orthorhombic HoZn$_3$(101) surface in Pnma
functional: ML-r2SCAN
WF: 3.78 eV

tetragonal BTePd$_3$Pt$_3$Au$_2$(110) surface in I-4
functional: ML-r2SCAN
WF: 4.92 eV

Ni2Mo3 in R-3m, (0001) surface
functional: ML-r2SCAN
WF: 4.66 eV

cubic NiNbTc$_2$(221) surface in Fm-3m
functional: ML-r2SCAN
WF: 4.27 eV

LuNbGe in P4/nmm, (102) surface
functional: ML-PBEsol
WF: 3.81 eV

rhombohedral Sc$_8$Ca(3-1-21) surface in R3
functional: ML-r2SCAN
WF: 3.15 eV

cubic Ti$_2$MoTa(110) surface in Fm-3m
functional: ML-PBEsol
WF: 4.55 eV

HfPd4In3 in I4/mmm, (001) surface
functional: ML-r2SCAN
WF: 4.18 eV